a-Al-P-O (cation ratio Al:P = 60:40) / ML-r²SCAN+rVV10 (remark: a learned potential made the glass) / per-atom formation energy: -2.88 eV per atom
Ba6TiO8 (space group Fm-3m) / ML-r²SCAN / Tr(κ_L)/3 of the isotopically pure material at 300 K (BTE, r2SCAN functional): 1.52 W m-1 K-1